Surrogate-model predictions for real and hypothetical materials (not calculations)

formula & space group & functional & minimum plasma energy ħω_p [eV] \\
\hline
Hf5Zn4Fe & P4/mmm & ML-r2SCAN & 1.6 \\
BaScSe3 & Cmc21 & ML-r2SCAN+rVV10 & 0.9 \\
Sr12AlZnPdPt & P4mm & ML-r2SCAN & 1.9 \\
ScRh3Bi2 & C2/m & ML-r2SCAN & 1.9 \\
NiCu4Pt3 & C2/m & ML-r2SCAN & 4.2 \\
Nd4Y2Mg9In4Pd2 & Cmcm & ML-r2SCAN & 1.7 \\
La2BaRh3 & Cmmm & ML-r2SCAN & 3.5 \\
Sr9Y3Te16Pd16 & Immm & ML-r2SCAN & 0.9 \\
Sc4HfCu5 & P4/mmm & ML-r2SCAN & 3.7 \\
UPt5 & P6/mmm & ML-r2SCAN & 3.3 \\
Mg35Zn5Si8Sn8 & I4/mmm & ML-r2SCAN & 1.6 \\
V4MoMn3 & P4/mmm & ML-r2SCAN & 2.3 \\
Al8Fe3Ag9Au4 & P4/mmm & ML-r2SCAN & 2.9 \\
Ta3CrCu4Si3Au & P-62m & ML-r2SCAN & 1.8 \\
FeGaZr & I4/mmm & ML-r2SCAN & 3.0 \\
YIrPtSi2 & P4/nmm & ML-r2SCAN & 2.5 \\